Estimates, from a fitted model

GaS₂Zn is described by an ML-estimated energy gap of 3.41 eV.
Bi₂Te₁.₉S₁.₁ is described by an ML-estimated energy gap of 0.29 eV.
LaTlTe2 is described by an ML-estimated energy gap of 0.93 eV.
K₅S₃ is described by an ML-estimated energy gap of 2.21 eV.